Surrogate-model predictions

## rhombohedral LiPb(10-11)/orthorhombic ScAlO3(001)
ML-r2SCAN+rVV10 results
remark: this method failed a lab check: work of separation
work of interfacial separation: 1.12 J/m^2

## Fm-3m Cs2ZrCl6(111) on R-3m Ge4As2Te7(0001)
ML-r2SCAN+rVV10 results
work of interfacial separation: 0.23 J/m^2

## fluorite-type HgF2(100)/rhombohedral NaHoS2(10-14)
ML-r2SCAN+rVV10 results
work of interfacial separation: 1.49 J/m^2

## RuAl(110) on WSi2(001) (molybdenum disilicide structure)
ML-r2SCAN+rVV10 results
remark: this method has passed no lab check, and failed one on pairs that react
work of separation (WoS): 4.24 J/m^2

## rhombohedral GeTe(11-20)/tetragonal ZnF2(101)
ML-r2SCAN+rVV10 results
work of interfacial separation: 0.4 J/m^2

## orthorhombic BaAg2(011)/tetragonal ZrSiS(001)
ML-r2SCAN+rVV10 results
work of interfacial separation: 0.92 J/m^2

## trigonal ZrSe2(0001)/hexagonal InGaO3(0001)
ML-r2SCAN+rVV10 results
work of interfacial separation: 0.25 J/m^2

## tetragonal Zr2Ni(110)/hexagonal Ti(10-10)
ML-r2SCAN+rVV10 results
work of interfacial separation: 3.97 J/m^2

## Fm-3m Pd(110) on Pm-3m SrTiO3(100)
ML-r2SCAN+rVV10 results
remark: this method failed a lab check: work of separation
work of interfacial separation: 1.71 J/m^2

## hexagonal Ru(10-10)/rhombohedral Bi(01-15)
ML-r2SCAN+rVV10 results
work of interfacial separation: 2.6 J/m^2

## Fd-3m LaMg2(111) on Pm-3n W(111)
ML-r2SCAN+rVV10 results
work of interfacial separation: 3.46 J/m^2

## F-43m AlP(100) on Fm-3m MgSe(100)
ML-r2SCAN+rVV10 results
work of interfacial separation: 1.15 J/m^2

## rhombohedral Bi3Se4(0001)/bcc K(110)
ML-r2SCAN+rVV10 results
work of interfacial separation: 1.46 J/m^2

## trigonal TiSe2(0001)/cubic Li2S(111)
ML-r2SCAN+rVV10 results
remark: this method failed a lab check: work of separation
work of interfacial separation: 0.36 J/m^2

## R-3m Y2C(10-14) on Fd-3m YPt2(110)
ML-r2SCAN+rVV10 results
work of interfacial separation: 3.21 J/m^2

## F-43m NdPdBi(110) on Fm-3m CdF2(110)
ML-r2SCAN+rVV10 results
work of interfacial separation: 1.8 J/m^2